Al2C3 has an ML-estimated E_g of 1.2 eV at room temperature.

Here we consider LiPO2, which has an ML-estimated heat of formation of -2.3 eV/atom.

Fm-3m Mg23Y6C exhibits an ML-estimated lattice constant a of 17.48 Å.

The ML-estimated bulk modulus exhibited by As2Tl4S11 is 19.6 gigapascals.